Estimated by a model fitted to DFT

{"compound": "Pnnm PtO2(010) on P212121 BaSiO3(001)", "method": "ML-estimated r²SCAN+rVV10", "work of separation W_sep [J m⁻²]": 0.95}
{"compound": "film of Bi2O2Te (103) (I4/mmm) on LaCuO2 (01-12) (R-3m)", "method": "ML-estimated r²SCAN+rVV10", "work of separation W_sep [J m⁻²]": 0.8}
{"compound": "film of ScPt (110) (Pm-3m) on Ni3P (101) (I-4)", "method": "ML-estimated r²SCAN+rVV10", "work of separation W_sep [J m⁻²]": 3.06}
{"compound": "film of Ta (100) (Im-3m) on LaBO3 (101) (Pnma)", "method": "ML-estimated r²SCAN+rVV10", "remark": "this method failed a lab check: work of separation", "work of separation W_sep [J m⁻²]": 1.42}
{"compound": "film of VH2 (111) (Fm-3m) on LaRu2 (110) (Fd-3m)", "method": "ML-estimated r²SCAN+rVV10", "work of separation W_sep [J m⁻²]": 2.93}
{"compound": "film of Ta (111) (Im-3m) on TlSbTe2 (01-12) (R-3m)", "method": "ML-estimated r²SCAN+rVV10", "remark": "this method failed a lab check: work of separation", "work of separation W_sep [J m⁻²]": 3.14}
{"compound": "P63/mmc WB2(0001) on Pa-3 PdSb2(111)", "method": "ML-estimated r²SCAN+rVV10", "work of separation W_sep [J m⁻²]": 3.17}
{"compound": "film of NiSi2 (111) (Fm-3m) on PbO (100) (Pbcm)", "method": "ML-estimated r²SCAN+rVV10", "remark": "this method failed a lab check: work of separation", "work of separation W_sep [J m⁻²]": 0.42}
{"compound": "Fd-3m ZnGa2O4(100) on Fm-3m LiF(100)", "method": "ML-estimated r²SCAN+rVV10", "work of separation W_sep [J m⁻²]": 0.48}
{"compound": "film of CuNbO3 (110) (C2/m) on CaSO4 (100) (Cmcm)", "method": "ML-estimated r²SCAN+rVV10", "work of separation W_sep [J m⁻²]": 0.88}
{"compound": "P4/mmm NbIr(110) on P6/mmm ThNi2(10-10)", "method": "ML-estimated r²SCAN+rVV10", "work of separation W_sep [J m⁻²]": 4.7}
{"compound": "Cu (001)/rock salt-structured SrO (110) interface", "method": "ML-estimated r²SCAN+rVV10", "remark": "this method failed a lab check: a work of adhesion's change between two substrates", "work of separation W_sep [J m⁻²]": 1.38}
{"compound": "film of ScAl3 (110) (Pm-3m) on Co2AlSi2 (01-11) (P-3m1)", "method": "ML-estimated r²SCAN+rVV10", "work of separation W_sep [J m⁻²]": 2.89}
{"compound": "film of Sc2C (0001) (P-3m1) on YGe (010) (Cmcm)", "method": "ML-estimated r²SCAN+rVV10", "work of separation W_sep [J m⁻²]": 2.64}
{"compound": "Pm-3m VTc(110) on Pnma BaBr2(100)", "method": "ML-estimated r²SCAN+rVV10", "remark": "this method failed a lab check: work of separation", "work of separation W_sep [J m⁻²]": 0.81}
{"compound": "film of RuAl (100) (Pm-3m) on K3Bi (10-11) (P63/mmc)", "method": "ML-estimated r²SCAN+rVV10", "remark": "this method failed a lab check: work of separation", "work of separation W_sep [J m⁻²]": 1.62}